Task: estimate the ML-r2SCAN+rVV10 result for a-(ZrO₂)₀.₅₇₈(Ta₂O₅)₀.₂₀₅(TiO₂)₀.₂₁₇ (remark: a learned potential made the glass).
Answer: modulus of elasticity in tension 118 GPa

Task: estimate the ML-r2SCAN+rVV10 with HSE06 band edges result for La₂Si₂O₇(011) covered by PrPt₂(110) (remark: this method failed a lab check; 4f levels left out).
Answer: electron injection barrier 2.59 eV

Task: estimate the ML-r2SCAN+D3 result for a-Ge₁₃Si₄Te₉Se₇₄ (remark: a learned potential made the glass).
Answer: predicted gap without tail states 1.61 eV

Task: estimate the ML-r2SCAN+rVV10 result for SiS₂(100) with an InP(100) overlayer (remark: this method failed a lab check).
Answer: interfacial work of separation 0.23 J/m^2

Task: estimate the ML-r2SCAN and r2SCAN+rVV10 result for ordered Si₁.₅Ge₀.₅S₇ (P2₁/c).
Answer: ε_inf 4.52

Q: What does an ML model of a dielectric-dependent hybrid+SOC give for the interface of NaSbO₃ with LaY₀.₂₅Al₀.₇₅O₃ grown on Sr₀.₅Pb₀.₅TiO₃(001) (remark: this method failed a lab check)?
A: The conduction-band offset (LaAl₀.₇₅Y₀.₂₅O₃ minus NaSbO₃) is 3.69 eV.

Q: What does ML-r2SCAN+D3 give for a-Ga₈Si₉Sb₃₂Se₅₁ (remark: a learned potential made the glass)?
A: The formation energy per atom (ΔEf) is -0.25 eV per atom.

Task: estimate the ML-r2SCAN result for BeCdS₂ (Pmc2₁).
Answer: modulus of rigidity (G) 33.1 GPa

Q: What does ML-HSE06 on a learned potential's paths give for diffusion of interstitial hydrogen in C₂₆H₂₄N₂O₄ (P1̄) (ion charge: 2, path: the easiest)?
A: The E_mig is 0.58 eV.

Task: estimate the ML-r2SCAN with HSE06 band edges result for Cl on O's site in CsLi4NbO5 (P-1) (remark: further charges may be stable).
Answer: trap level Et − Ev (+/0) 4.06 eV

Q: What does an ML model of the study of adsorption in HSE06 (starting from r2SCAN+rVV10's structures) give for As₆Ba₆Ga₃Ge₂Zn(100) (C2/m)?
A: The energy of adsorption of CO from the Heyd–Scuseria–Ernzerhof (HSE06) functional is -0.46 eV.

Task: estimate the ML-r2SCAN result for the (001) surface of SmNiH4 (Cmcm).
Answer: surface formation energy 1.09 J/m^2

Task: estimate the ML-r2SCAN result for Au₂RhTa (P4/mmm).
Answer: ωp 5.34 eV

Q: What does an ML model of the study of a defect (r2SCAN, against HSE06's band edges) give for Al on Ti's site in Ti3O3N2 (Cmcm) (remark: further charges may be stable)?
A: The formation energy of the defect with the Fermi level at mid-gap, under growth conditions that favour it is 1.61 eV.

Q: What does ML-r2SCAN give for the amorphous SiO₂/HfO₂ interface modified by an oxide layer of 50 at.% Ba and 50 at.% Th on a cation basis (remark: a learned potential made the glass; this method failed a lab check; the HfO2 is largely crystalline)?
A: The shift in threshold voltage is -0.938 V.

Q: What does ML-HSE06 give for Ba₂CaH₁₀N₂O₅ (P1̄)?
A: The predicted E_gap is 5.50 eV.